Values estimated by a neural network:

At the ML-r²SCAN shifted to the HSE06 gap level, Dy$_{3}$SiN$_{4}$F [Pnma, #62] shows a birefringence Δn at 589 nm of 0.066.
According to ML-r²SCAN shifted to the HSE06 gap + spin-orbit coupling, La$_{2}$AsH$_{3}$ [C2/m, #12] has a birefringence Δn at 589 nm of 0.31.
At the ML model of an independent-particle absorption spectrum (r²SCAN, shifted to HSE06's gap) level, Al5Bi5H5I2BrCl2 [P3m1] shows a birefringence Δn at 589 nm of 0.51.
At the ML-r²SCAN+rVV10 shifted to the HSE06 gap level, SnP$_{2}$Se$_{6}$ [R3, #146] shows a birefringence Δn at 589 nm of 0.62.
According to ML-r²SCAN+rVV10 shifted to the HSE06 gap, C$_{11}$H$_{15}$CuN$_{3}$O$_{5}$ [P-1, #2] has a birefringence Δn at 589 nm of 0.29.
At the ML-r²SCAN+U+rVV10 shifted to the HSE06 gap level, Cs$_{3}$MnCl$_{7}$ [P4/mbm, #127] shows a birefringence Δn at 589 nm of 0.083.
According to ML-r²SCAN+U shifted to the HSE06 gap, AgNi2IO6 [R3] has a birefringence Δn at 589 nm of 0.029.
According to ML-r²SCAN shifted to the HSE06 gap + spin-orbit coupling, LiPbAl$_{5}$O$_{9}$ [Fdd2, #43] has a birefringence Δn at 589 nm of 0.0201.
According to ML-r²SCAN+rVV10 shifted to the HSE06 gap, InPoCl [P6$_{3}$mc, #186] has a birefringence Δn at 589 nm of 0.51.
At the ML-r²SCAN shifted to the HSE06 gap level, NaLi$_{2}$Nb$_{7}$Rh$_{2}$O$_{24}$ [R3, #146] shows a birefringence Δn at 589 nm of 0.42.
At the ML-r²SCAN+rVV10 shifted to the HSE06 gap level, Cs$_{2}$NaScF$_{6}$ [Fm-3m, #225] shows a birefringence Δn at 589 nm of 0.0026.
At the ML-r²SCAN+rVV10 shifted to the HSE06 gap level, RaGeTe$_{2}$ [P2$_{1}$/c, #14] shows a birefringence Δn at 589 nm of 0.59.
At the ML-r²SCAN shifted to the HSE06 gap level, Zn$_{2}$Si(P$_{2}$O$_{7}$)$_{2}$ [C2/c, #15] shows a birefringence Δn at 589 nm of 0.0225.
According to ML-r²SCAN shifted to the HSE06 gap + spin-orbit coupling, UY$_{2}$O$_{6}$ [C2/c, #15] has a birefringence Δn at 589 nm of 0.082.
At the ML-r²SCAN shifted to the HSE06 gap level, MgSiO$_{3}$ [P2$_{1}$/c, #14] shows a birefringence Δn at 589 nm of 0.0146.
At the ML-r²SCAN+rVV10 shifted to the HSE06 gap level, BiSbSe4 [P21] shows a birefringence Δn at 589 nm of 0.84.